According to ML-r2SCAN+rVV10, the (11-23) facet of CaSb2Te4 [#160] (from the bulk band edges) has an ionization energy of 4.68 eV.
According to ML-r2SCAN, a dilute Ag solute in Pt [Fm-3m] has a heat of solution from its element of 0.06 eV.
According to ML-r2SCAN, the interface between BaSi6 and diamond (001) has an interface energy of 3.04 J/m².
According to ML-r2SCAN+rVV10, glassy Si0.71Zr0.22Al0.07O0.4N1.04 (remark: a learned potential made the glass) has a Young's modulus of 181 GPa.